About these data: all values are estimated by a machine-learned model of the named method and are neither calculated nor measured. Some random noise has been added.

Note on Ge on C's site next to Pt on C's site in C (Fd-3m): pair binding energy (positive = bound) for neutral pair from neutral constituents with ML-predicted HSE is -0.8 eV.
The ML-predicted HSE functional places the E$_b$ (positive if bound) for neutral pair from neutral constituents for interstitial Ag next to interstitial Pd in rutile GeO2 (P42/mnm) at 1.2 eV.
Within the ML-predicted HSE approximation, the complex binding energy for neutral defects (energy cost of separating the pair) for the complex formed by a Fe interstitial defect and Br at the O position (Fe_i–Br_O) in α-SnO takes the value 0.0 eV.
According to ML-predicted HSE, the binding energy (positive if they attract) (between neutral defects) for Au on Si's site next to interstitial Al in beta-Si3N4 (P63/m) equals about 9.5 eV.
Our ML-predicted HSE estimate of the binding energy (neutral defects, > 0 is attractive) for the complex formed by an arsenic monovacancy and a boron interstitial (V_As–B_i) in zinc-blende aluminium arsenide (F-43m) is 4.5 eV.
Within the ML-predicted HSE approximation, the binding energy (positive if they attract) (between neutral defects) for Sb_C-Ni_i in cubic diamond (carbon) takes the value about 1.7 eV.
With exchange and correlation described by ML-predicted HSE, the binding energy (positive if they attract) (between neutral defects) for the V(Te)-Sn(Cd) complex in CdTe is 1.45 eV.
What does ML-predicted HSE give for the binding energy (positive if they attract) (between neutral defects) of a substitutional P impurity at the B site complexed with Ni in an interstitial position in zinc blende boron arsenide? 1.1 eV.
For the Eb for neutral defects (> 0 is attractive) of C on Si's site next to interstitial F in ZrSiO4 (I41/amd), ML-predicted HSE yields about 1.38 eV.
The ML-predicted HSE prediction for the pair binding energy (neutral pair from neutral constituents, energy released on pairing) of an In-for-Ga substitution next to an Au-for-Ga substitution in zinc-blende GaSb is about 0.16 eV.
